AmAg2Br6Cl (P4mm) by ML-DFT-HSE06 -> estimated E_g 0.00 eV
Sr₂₁Gd₂O₂₄ (P2/m) by ML-DFT-HSE06 -> estimated E_g 4.57 eV
LaSn₈Sb₂AuO₂₇ (C2/c) by ML-DFT-HSE06 -> estimated E_g 2.15 eV
HgSmSe2F (P4/nmm) by ML-DFT-HSE06 (remark: 4f levels left out) -> estimated E_g 0.99 eV
MgCa₂Al₂N₄ (P2) by ML-GW (G0W0 from r2SCAN) -> estimated E_g 4.24 eV
ZnMn₄O₅ (I4/m) by ML-DFT-HSE06 -> estimated E_g 2.45 eV
NaReSb₂O₉ (R32) by ML-DFT-HSE06 -> estimated E_g 3.85 eV
Tl₃Co₂PaS₆ (C2/m) by ML-DFT-HSE06 -> estimated E_g 1.67 eV